Estimates, from a fitted model

Table. ML-estimated thermal conductivity [W/(m K)].
GeS<sub>4</sub>Ta<sub>4</sub> (Pbam, #55) = 2.33
Ca3InP3 = 2.33
FeZrSb = 9.2
Sb<sub>1.99</sub>Cr<sub>0.01</sub>Te<sub>3</sub> = 1.37
P-43m VAg3Se4 = 0.87
Zr<sub>0.81</sub>Y<sub>0.19</sub>O<sub>1.926</sub> = 2.06
Ag<sub>2</sub>In<sub>2</sub>SeS<sub>3</sub> = 0.79
VGeTe<sub>3</sub> = 1.47
AgRbTe = 1.03
SiCrS3 = 2.78
NiCoCr<sub>2</sub> = 27.4
NbCaRbO<sub>4</sub> = 1.78
Ta4BiSe8 = 1.31
BiN = 9.3
ZnGeP<sub>0.4</sub>As<sub>1.6</sub> = 5.1
double perovskite TmBa<sub>2</sub>SbO<sub>6</sub> = 3.76
Mo<sub>2</sub>Zn<sub>3</sub>H<sub>2</sub>O<sub>10</sub> (P-1, #2) = 2.03
AsOBr = 1.82
RbSbO(OH)4 = 1.33
RuIn<sub>2</sub> = 4.33
TlGdS2 = 1.16
Na2Ti3TeO9 = 1.56
Bi0.6In1.4Ga4O9 = 3.05
AlYCl = 7.4